Machine-learning estimates, not calculations

Formula; Functional; Remark; Work of separation [J/m²]
interface between CuPd(110) and Sb2O3(100); ML-predicted r2SCAN+rVV10; this method failed a lab check: a work of adhesion's change between two substrates; 0.75
InP(110)/Bi2GeTe4(0001) interface; ML-predicted r2SCAN+rVV10; -; 0.23
P4/mbm Hf3Si2(110) on Fm-3m HfO2(110); ML-predicted r2SCAN+rVV10; this method failed a lab check: work of separation; 2.56
interface between Sr(001) and AlN(10−10); ML-predicted r2SCAN+rVV10; this method failed its lab check; 1.42
Ti5Se4(110)/NbTe2(10-1) interface; ML-predicted r2SCAN+rVV10; -; 0.43
Mo2N(100)/ZrNi3(10-10) interface; ML-predicted r2SCAN+rVV10; -; 3.9
Ag2BaSnS4(001)/CaWO4(112) interface; ML-predicted r2SCAN+rVV10; -; 0.85
InTe(111)/MgAu(111) interface; ML-predicted r2SCAN+rVV10; -; 1.35
P-3m1 Ta2C(01-11) on P63/mmc Cr2AlC(0001); ML-predicted r2SCAN+rVV10; -; 4.83
Pmc21 AlGaN2(010) [wurtzite (10-10)] on P21/c Pb2O3(10-1); ML-predicted r2SCAN+rVV10; -; 1.45
Cu3Ge(001)/Mo2GaC(0001) interface; ML-predicted r2SCAN+rVV10; -; 4.06
Ag(111) on GaPO4(01−12) (berlinite structure); ML-predicted r2SCAN+rVV10; this method failed a lab check: a work of adhesion's change between two substrates; 0.39
Ag(100)/TmAu(110) interface; ML-predicted r2SCAN+rVV10; -; 2.28
Rh(100)/PdF4(110) interface; ML-predicted r2SCAN+rVV10; this method failed a lab check: work of separation; 2.47
V5Si3(100)/Ir(111) interface; ML-predicted r2SCAN+rVV10; -; 5.61
Ti5Si3(10-10)/cubic GeTe(111) interface; ML-predicted r2SCAN+rVV10; this method failed a lab check: work of separation; 2.65
interface between V(110) and N-terminated tungsten carbide-type TaN(10−12); ML-predicted r2SCAN+rVV10; this method has passed no lab check, and failed one on pairs that react; 4.43
WSe2(0001)/AgBr(110) interface; ML-predicted r2SCAN+rVV10; -; 0.39
R-3c InBO3(10-11) on P2/c ScNbO4(010); ML-predicted r2SCAN+rVV10; -; 1.35
TbN(100)/Ag2O(110) interface; ML-predicted r2SCAN+rVV10; -; 2.21
AcH2(111)/AlSb(111)A interface; ML-predicted r2SCAN+rVV10; this method failed a lab check: work of separation; 1.5
Pa-3 PdAs2(110) on P63/mmc AgAlO2(10-10); ML-predicted r2SCAN+rVV10; this method failed a lab check: work of separation; 0.68
Cmcm ScSi(010) on P42/mnm RuO2(100); ML-predicted r2SCAN+rVV10; -; 3.53
DyH2(110)/ThS2(100) interface; ML-predicted r2SCAN+rVV10; this method failed a lab check: work of separation; 1.19